ML-r2SCAN+rVV10 predicts that Sn and Al on each other's sites in AuSnAl [P2₁3] (charge: 0) has a total energy change on exchanging the positions of two nearby atoms of 0.55 eV.
ML-r2SCAN meta-GGA gives Hf₂RuPdBi₂ [I4̄2d] (remark: without LO-TO splitting) a highest-frequency Γ mode without LO–TO splitting of 200 cm-1.
ML-r2SCAN meta-GGA gives the (201) facet of V₂CoOs [P4/mmm] a work function φ of 4.29 eV.
ML-r2SCAN meta-GGA gives 54WO₃-25TiO₂-21HfO₂ glass (mol%) (remark: a learned potential made the glass) a static dielectric constant of 13.4.
ML-r2SCAN+rVV10 gives Li₂AcInSe₄ [P3₁21] a hole effective mass mh* of 1.03 m0.
ML-r2SCAN meta-GGA predicts that crystalline MoFeN2 on amorphous HfO2 (remark: a learned potential made the glass; this method failed a lab check) has an EWF of 4.09 eV.
ML-r2SCAN meta-GGA gives HfGa₄Pd₁₈Rh [P222₁] a formation energy of -0.45 eV per atom.
ML-r2SCAN+rVV10 gives amorphous Si82Mo18 oxynitride with 50% N (remark: a learned potential made the glass) a formation energy of -1.84 eV per atom.
ML-r2SCAN+U gives a neutral vacant oxygen site in La₂ZnCoO₆ [P2₁/c] (O-rich) a defect formation energy of 2.51 eV.
ML-r2SCAN meta-GGA predicts that amorphous Mg89Sn7W4 oxide (remark: a learned potential made the glass) has a static dielectric constant of 11.3.
ML-r2SCAN+rVV10 predicts that ML zirconium diselenide in contact with antimony(0001) has a work of separation without relaxation of 0.27 J m⁻².
ML-r2SCAN with HSE06 band edges gives interstitial Sr in SiSr2 [Pbcn] (in the growth that favours it most) (remark: further charges may be stable) a formation energy (EF = Eg/2) of 1.77 eV.
ML-r2SCAN meta-GGA gives Ta₂Hf₄C₃As₃ [I4/mmm] a plasma frequency of 4.16 eV.
ML-r2SCAN+rVV10 gives Ia-3 Sc2O3(100) on I4/mmm Ba4Sb2O(001) (remark: this method failed a lab check) a work of separation (WoS) of 1.30 J m⁻².
ML-r2SCAN+rVV10 predicts that Pa-3 PdSb2(110) on Fd-3m LaPt2(100) (remark: this method failed a lab check) has a work of separation (WoS) of 2.42 J m⁻².
ML-r2SCAN meta-GGA predicts that Hf₃VTe₆ [P3̄1m] has a formation energy of -0.87 eV per atom.